Estimated by a model fitted to DFT

At the ML-predicted r2SCAN level, the -2 state of K on the C site paired with a C vacancy in SiC [P63mc] (4H) shows a diffusion barrier of 4.01 eV.